Estimated by a model fitted to DFT

Compound; Theory; Remark; Ideal work of separation [J/m²]
cubic ScPt3(111) grown on monoclinic MoO2(10-1); surrogate r2SCAN+rVV10; -; 2.26
Cr(110) on an Al-terminated AlB2(0001) substrate; surrogate r2SCAN+rVV10; this method has passed no lab check, and failed one on pairs that react; 4.19
β-Mo2N(001) grown on bcc W(100); surrogate r2SCAN+rVV10; -; 4.7
hexagonal Tm(0001) grown on CsCl-type LiTl(100); surrogate r2SCAN+rVV10; -; 2.04
AlB2-type YbSi2(10-11) grown on trigonal SrGeTeO6(11-22); surrogate r2SCAN+rVV10; this method failed a lab check: work of separation; 1.99
rock-salt PaN(111) grown on orthorhombic Al4CO4(110); surrogate r2SCAN+rVV10; this method failed a lab check: work of separation; 1.86
cubic PdCu3(100) grown on tetragonal NbP(103); surrogate r2SCAN+rVV10; -; 3.04
fcc Cu(111) grown on orthorhombic BaI2(100); surrogate r2SCAN+rVV10; this method failed a lab check: work of separation; 0.57
Pt(001) on a 4H-structured SiC(11−20) substrate; surrogate r2SCAN+rVV10; this method failed its lab check; 3.99
tetragonal BaMoO4(001) grown on cubic MgS(100); surrogate r2SCAN+rVV10; -; 0.63
Pm-3m BaNbO3(100) on Pnma SrHfO3(101); surrogate r2SCAN+rVV10; this method failed a lab check: work of separation; 2.91
rhombohedral Ti8C5(01-15) grown on bcc Nb(100); surrogate r2SCAN+rVV10; -; 3.53